Estimated by a model fitted to DFT

zinc-blende AlAs, one K atom in an interstitial position adjacent to Lu on the Al sublattice by ML-estimated HSE06 → association energy for Lu_Al(0) + K_i(+1) → Lu_Al–K_i(+1) 0.15 eV
beta-Ga2O3 in C2/m, extra, interstitial H atom beside Ti in place of one Ga atom by ML-HSE06 → binding energy, neutral complex from neutral partners 0.02 eV
monoclinic HfO2 in P21/c, substitutional Ta on the Hf site as a nearest neighbour of Nb on the Hf sublattice by ML-estimated HSE06 → binding energy (Fermi level at the conduction band's bottom) -0.07 eV
wurtzite GaN, Fe on Ga's site next to interstitial Na by estimated HSE06 → association energy for Fe_Ga(0) + Na_i(+1) → Fe_Ga–Na_i(+1) 0.07 eV
alpha-quartz GeO2, Ti replacing a Ge atom beside Ge in place of one O atom by ML-predicted HSE06 → binding energy (positive if they attract) (Ge_O(0) + Ti_Ge(0) → Ge_O–Ti_Ge(0)) 0.2 eV
α-Al2O3, P_Al substitutional defect with C on the Al sublattice as its nearest neighbour by ML-HSE06 → complex binding energy, C_Al(+1) + P_Al(0) → C_Al–P_Al(+1) 2.79 eV
wurtzite ZnO in P63mc, F on O's site next to interstitial Zn by estimated HSE06 → binding energy of the complex formed via F_O(+1) + Zn_i(+2) + 2 e⁻ → F_O–Zn_i(+1) -0.36 eV
monoclinic ZrO2, Nb substituting for Zr and the B_Zr substitutional defect on neighbouring sites by surrogate HSE06 → pair binding energy (B_Zr(0) + Nb_Zr(+1) → B_Zr–Nb_Zr(+1)) 0.28 eV
2H-WSe2, interstitial Cr paired with a Cr atom at an interstitial site by ML-estimated HSE06 → energy gain upon Cr_i(+1) + Cr_i(+2) → Cr_i–Cr_i(+3) -0.3 eV
wurtzite AlN, As substituting for N next to a Ge_Al substitution by ML-HSE06 → binding energy for all-neutral constituents 0.91 eV
α-quartz SiO2, Ge_Si substitutional defect with Si at an interstitial site as its nearest neighbour by ML-estimated HSE06 → pair binding energy (Ge_Si(0) + Si_i(+1) → Ge_Si–Si_i(+1)) 1.47 eV
4H-SiC, Sc_Si substitutional defect in the first coordination shell of Ag on the C sublattice by ML-HSE06 → stabilization energy of the pair in Ag_C(-1) + Sc_Si(-1) → Ag_C–Sc_Si(-2) 0.41 eV